Machine-learning estimates, not calculations

cubic Na2O(111) deposited on tetragonal Tb2O2Te(101)
functional: surrogate r2SCAN+rVV10
work of separation W_sep: 1.1 J m⁻²

P-3m1 Sm2O2S(0001) on I41/amd HfSiO4(101)
functional: surrogate r2SCAN+rVV10
work of separation W_sep: 1.7 J m⁻²

P63/mmc Cd(0001) on P63/mmc C(0001)
functional: surrogate r2SCAN+rVV10
work of separation W_sep: 0.4 J m⁻²

cubic Pb(100) deposited on orthorhombic TaB(111)
functional: surrogate r2SCAN+rVV10
work of separation W_sep: 1.9 J m⁻²

R-3m Bi2Te3(0001) on F-43m InAs(111)A
functional: surrogate r2SCAN+rVV10
work of separation W_sep: 0.3 J m⁻²

cubic KMgH3(110) deposited on tetragonal CuInSe2(110)
functional: surrogate r2SCAN+rVV10
work of separation W_sep: 1 J m⁻²

W(110)–B-terminated Ta2B(001) interface
functional: surrogate r2SCAN+rVV10
remark: this method has passed no lab check, and failed one on pairs that react
work of separation W_sep: 6 J m⁻²

rhombohedral Bi(0001) deposited on trigonal CaMg2Sb2(0001)
functional: surrogate r2SCAN+rVV10
remark: this method failed a lab check: work of separation
work of separation W_sep: 0.6 J m⁻²

trigonal Ni2In3(01-11) deposited on hexagonal Pm(0001)
functional: surrogate r2SCAN+rVV10
work of separation W_sep: 2.5 J m⁻²

P-421c Pd4S(001) on Fm-3m Ni(111)
functional: surrogate r2SCAN+rVV10
work of separation W_sep: 3.3 J m⁻²

Pd(111)–Pd2Si(0001) interface
functional: surrogate r2SCAN+rVV10
remark: this method has passed no lab check, and failed one on pairs that react
work of separation W_sep: 3.3 J m⁻²

cubic HfRu(110) deposited on cubic SrMg(100)
functional: surrogate r2SCAN+rVV10
work of separation W_sep: 2.4 J m⁻²